Estimates, from a fitted model

Columns: ML-estimated band gap [electron-volts]; ML-estimated compression modulus [gigapascals]; ML-estimated thermal conductivity [W/(m K)]; ML-estimated static dielectric constant
Ba0.1Sr1.9CuCl2O2 | 2.02 63 2.99 9.0
KGeSe6 | 1.92 16.4 0.70 11.3
Na4GeS4 | 3.31 26.9 1.40 8.5
CsMgInSe3 (No. 14) | 2.69 19.8 0.69 8.5
RhFe0.89Mg0.11O3 | 1.31 217 8.5 18.8
Cu6PSe5F | 1.57 64 0.74 11.6
CaMgPtO4 | 2.31 144 4.35 10.1
BaSm2P2Se9 | 2.01 34.0 0.76 12.8